Surrogate-model predictions

Pm-3n V3Sb(100) on P4/mmm K2PdCl4(001)
functional: estimated r2SCAN+rVV10
remark: this method failed a lab check: work of separation
work of separation: 1.72 J/m²